Estimates from a network trained on simulations (not simulated directly):

Formula & Functional & Remark & Valence band lineup (first layer measured from the second layer) [eV] \\
\hline
CaTiO3/LaScO3 on PrScO3(001) & an ML model of a dielectric-dependent hybrid + spin-orbit coupling & this method failed a lab check & 0.24 \\